- Pb(111) on Mg2SiO4(100) (olivine structure): ML-r2SCAN+rVV10 (remark: this method failed a lab check) work of interfacial separation per unit area 0.55 J/m^2
- WGaPt (P3212), (0001) slab: an ML model of the study of adsorption in HSE06+D4 (starting from r2SCAN+rVV10's structures) HSE06+D4 adsorption energy of oxygen 0.22 eV
- YPd2 (I41/amd): ML-r²SCAN formation energy -0.89 eV/atom
- La2MgAl3 (R-3m): ML-r²SCAN B0 61 GPa
- junction between In0.1875Al0.3125Ga0.5As and InN, (110) orientation, at the in-plane lattice constant of GaAs: ML-HSE06 + spin-orbit coupling (remark: this method failed a lab check) VBM of In0.1875Al0.3125Ga0.5As relative to InN -0.20 eV
- AlO (R-3m): ML-r2SCAN+rVV10 (remark: without LO-TO splitting) highest optical phonon frequency at Γ 751 cm^-1
- ZrMo2 in contact with α-Ga2O3 (11-20): ML-r²SCAN areal energy density of the interface -3.58 J/m^2
- rhombohedral KErTe2 (0001)/cubic CsBr (110): ML-r2SCAN+rVV10 with HSE06 band edges (remark: 4f levels left out) VBM of KErTe2 relative to CsBr 3.00 eV
- a-C0.66H0.34 (density 2.086 g/cm³): ML-r2SCAN+rVV10 (remark: a learned potential made the glass) formation energy relative to the pure elements 0.25 eV/atom
- YTiTaO6 (P-3): ML-r2SCANh static εr 27.9
- thallium(III) fluoride (TlF3) (Pnma): ML-r²SCAN static εr 13.3
- Re (0001) in contact with LaOCl (001) (matlockite structure): ML-r2SCAN+rVV10 with HSE06 band edges electron Schottky barrier 1.70 eV